Estimates for ideal, clean interfaces

ML-r²SCAN+rVV10 gives P63/mmc V2AlC(10-10) on P6/mmm BaAg5(10-10) a work of separation of 1.49 J/m2.
ML-r²SCAN+rVV10 predicts that brookite-type titanium dioxide (001) covered by lead(111) (remark: this method failed a lab check: a work of adhesion's change between two substrates) has a work of separation of 0.45 J/m2.
ML-r²SCAN+rVV10 gives Rh(001) on N-ended MoN(11−20) (δ-MoN structure) (remark: this method has passed no lab check, and failed one on pairs that react) a work of separation of 2.82 J/m2.
ML-r²SCAN+rVV10 gives zinc tungstate (010) covered by iridium(001) (remark: this method failed a lab check: a work of adhesion's change between two substrates) a work of separation of 1.13 J/m2.
ML-r²SCAN+rVV10 predicts that an orthorhombic ditungsten carbide (101)/hexagonal magnesium diboride (10-10) stack has a work of separation of 5.81 J/m2.
ML-r²SCAN+rVV10 gives a cubic cesium chloride (100)/tetragonal AgLaOS(102) stack a work of separation of 0.49 J/m2.
ML-r²SCAN+rVV10 gives a hexagonal magnesium(10-10)/orthorhombic IrGe(101) stack a work of separation of 2.43 J/m2.
ML-r²SCAN+rVV10 predicts that Ti(0001) on Sb2O3(100) (valentinite structure) (remark: this method failed a lab check: a work of adhesion's change between two substrates) has a work of separation of 3.8 J/m2.
ML-r²SCAN+rVV10 predicts that an α-Al(110)/tetragonal Mo<sub>3</sub>B<sub>2</sub>(201) stack has a work of separation of 3.12 J/m2.
ML-r²SCAN+rVV10 gives P212121 BeO2H2(001) on F-43m ZnTe(110) a work of separation of 0.44 J/m2.
ML-r²SCAN+rVV10 predicts that a tetragonal Nb<sub>5</sub>Ge<sub>3</sub>(110)/L12 trinickel silicide (110) stack has a work of separation of 5 J/m2.
ML-r²SCAN+rVV10 gives a B2 PrMg(110)/cubic ruthenium monosilicide (110) stack (remark: this method failed a lab check: work of separation) a work of separation of 3.16 J/m2.
ML-r²SCAN+rVV10 predicts that tungsten trioxide (−101) covered by copper(111) (remark: this method failed a lab check: a work of adhesion's change between two substrates) has a work of separation of 0.81 J/m2.
ML-r²SCAN+rVV10 predicts that an orthorhombic dicobalt silicide (101)/fcc platinum(111) stack has a work of separation of 4.48 J/m2.
ML-r²SCAN+rVV10 predicts that P4/mmm PdHg(111) on P4/nmm BiOBr(001) (remark: this method failed a lab check: work of separation) has a work of separation of 0.57 J/m2.
ML-r²SCAN+rVV10 predicts that Fm-3m Pb(100) on Fddd TiGe2(010) has a work of separation of 1.17 J/m2.
ML-r²SCAN+rVV10 predicts that a tetragonal molybdenum disilicide (101)/tetragonal titanium hydride (112) stack has a work of separation of 2.39 J/m2.
ML-r²SCAN+rVV10 predicts that an orthorhombic cesium peroxide (010)/tetragonal lead titanate (100) stack has a work of separation of 1.42 J/m2.
ML-r²SCAN+rVV10 gives a trigonal magnesium chloride (0001)/tin selenide (100) (Pnma) stack a work of separation of 0.23 J/m2.
ML-r²SCAN+rVV10 predicts that a tetragonal NbPd<sub>3</sub>(001)/hexagonal scandium diboride (11-20) stack has a work of separation of 4.53 J/m2.
ML-r²SCAN+rVV10 predicts that a cubic niobium-tin(110)/triclinic HZO(001) [baddeleyite (001)] stack (remark: this method failed a lab check: work of separation) has a work of separation of 2.41 J/m2.
ML-r²SCAN+rVV10 predicts that P-31m SrSb2O6(10-11) on P-3m1 La2O3(0001) has a work of separation of 1.49 J/m2.
ML-r²SCAN+rVV10 predicts that an α-Ga(111)/hexagonal zinc(0001) stack has a work of separation of 1.2 J/m2.
ML-r²SCAN+rVV10 predicts that a cubic lanthanum monotelluride (100)/tetragonal lanthanum oxyfluoride (001) stack (remark: this method failed a lab check: work of separation) has a work of separation of 1.04 J/m2.
ML-r²SCAN+rVV10 predicts that a rhombohedral copper gallium oxide (01-12)/orthorhombic Ba<sub>3</sub>P<sub>4</sub>(010) stack has a work of separation of 0.87 J/m2.
ML-r²SCAN+rVV10 gives a MAX-phase Zr<sub>2</sub>InN(0001)/rutile iridium oxide (100) stack a work of separation of 6.16 J/m2.
ML-r²SCAN+rVV10 predicts that a cubic YIr<sub>2</sub>(110)/tetragonal Nb<sub>3</sub>B<sub>2</sub>(110) stack has a work of separation of 4.78 J/m2.
ML-r²SCAN+rVV10 predicts that a hexagonal hafnium(10-10)/tetragonal strontium peroxide (001) stack (remark: this method failed a lab check: work of separation) has a work of separation of 7.93 J/m2.
ML-r²SCAN+rVV10 gives a tetragonal pentamolybdenum trisilicide (100)/tetragonal tantalum phosphide (001) stack a work of separation of 5.02 J/m2.
ML-r²SCAN+rVV10 predicts that P6/mmm YbSi2(11-21) on Im-3m Nb(110) has a work of separation of 3.44 J/m2.
ML-r²SCAN+rVV10 gives a cubic PdCu<sub>3</sub>(110)/monoclinic Lu<sub>2</sub>WO<sub>6</sub>(101) stack (remark: this method failed a lab check: work of separation) a work of separation of 1.55 J/m2.
ML-r²SCAN+rVV10 predicts that a rocksaline MgMoN<sub>2</sub>(10-12)/tetragonal AlGaAs<sub>2</sub>(001) [zincblende (100)] stack has a work of separation of 1.2 J/m2.